Machine-learning estimates, not calculations

## monoclinic Pt6Si5(001) on cubic ZrRh3(110)
ML-r2SCAN+rVV10 results
ideal work of separation (W_sep): 4.63 J m-2

## Pbcn FeAl3Si2(001) on I41/amd WB(001)
ML-r2SCAN+rVV10 results
ideal work of separation (W_sep): 3.2 J m-2

## cubic ScS(100) on tetragonal Pd4Se(001)
ML-r2SCAN+rVV10 results
ideal work of separation (W_sep): 2.87 J m-2

## orthorhombic YGe3(010) on cubic ScAl3(100)
ML-r2SCAN+rVV10 results
ideal work of separation (W_sep): 2.72 J m-2

## cubic TaN(100) on cubic YH2(110)
ML-r2SCAN+rVV10 results
ideal work of separation (W_sep): 1.81 J m-2

## cubic SrPd2(100) on tetragonal Si3Ge(110) [diamond structure (100)]
ML-r2SCAN+rVV10 results
remark: this method failed a lab check: work of separation
ideal work of separation (W_sep): 3.24 J m-2

## bcc Mo(110) on orthorhombic Zr3AlN(021)
ML-r2SCAN+rVV10 results
ideal work of separation (W_sep): 4.31 J m-2

## cubic Ta3Al2C(100) on tetragonal Ti3Ge(110)
ML-r2SCAN+rVV10 results
ideal work of separation (W_sep): 3.72 J m-2

## hexagonal LaCu2(10-10) on cubic Fe4N(100)
ML-r2SCAN+rVV10 results
ideal work of separation (W_sep): 3.62 J m-2

## In(101) bonded to quartz-structured GeO2(0001)
ML-r2SCAN+rVV10 results
remark: this method failed a lab check: a work of adhesion's change between two substrates
separation work: 0.37 J m-2

## hexagonal Pt2Ge(10-10) on WC-type MoP(10-10)
ML-r2SCAN+rVV10 results
ideal work of separation (W_sep): 2.64 J m-2

## Fm-3m Ni(111) on Fm-3m SnTe(100)
ML-r2SCAN+rVV10 results
remark: this method failed a lab check: work of separation
ideal work of separation (W_sep): 2.08 J m-2